# A fitted model's guesses for possibly hypothetical materials

C2H10ZnF4N2 (P21/c, No. 14)
functional: ML-r2SCAN+rVV10
ZPE: 209 meV/atom

LaSi2Zn3 (Cmcm, No. 63)
functional: ML-r2SCAN+rVV10
E: 113 GPa

HfO21Sr7Ti6 (R3, No. 146)
functional: ML-r2SCAN, of the electrons alone, at long wavelengths
n: 2.26

Ga2Ir3La6Mn2 (P-3m1, No. 164)
functional: ML-rev-vdW-DF2
net magnetic moment μ: 0.000 μB per atom

Ga3Nb (P42/mnm, No. 136)
functional: ML-r²SCAN
α_s (opaque sample): 49.2 %

BeH5K3 (I4/mcm, No. 140)
functional: ML-r2SCAN with spin–orbit coupling
r2SCAN E_g w/ SOC: 4.37 eV

AgBa2Sn4Zn3 (P-4m2, No. 115)
functional: ML-r²SCAN
bulk modulus under hydrostatic loading: 51 GPa

BrO2Ta (Cmcm, No. 63)
functional: ML-r2SCAN with spin–orbit coupling
valence-band spin-splitting strength α_v: 0.0000 eV Å

SbGeSe3 (R-3), at 300 K
functional: ML-r2SCAN+rVV10
wavenumber below which vibrational modes carry 50% of the heat current: 28.4 cm-1

AlGa2Pd3Si6Sn16Zr32 (Amm2, No. 38)
functional: ML-r²SCAN
C12: 90 GPa

PaPdRbS3 (Cmcm, No. 63)
functional: ML-r2SCAN shifted to the HSE06 gap
long-wavelength refractive-index anisotropy: 0.59

AsLaN4Zn2(01-11) surface (P3m1, No. 156)
functional: ML-r²SCAN
average surface stress (f_xx + f_yy)/2 (positive in tension): 0.69 N/m

Ag2GeMgSe4 (I-4, No. 82)
functional: ML-r²SCAN
first-moment Debye temperature: 276 K

InPdTi (I4mm, No. 107)
functional: ML-r²SCAN
interband contribution to ε_2 at 2 eV: 18.9

K2La2Mg3N7Re (P-1, No. 2)
functional: ML-r2SCAN shifted to the HSE06 gap
n (E ∥ c, λ = 589 nm): 2.54

ordered Ba0.25Sr0.75MnO3 (P-6m2, No. 187)
functional: ML-r2SCAN+U shifted to the HSE06 gap
optical absorption edge at 10 μm⁻¹ (direct transitions only): 3.85 eV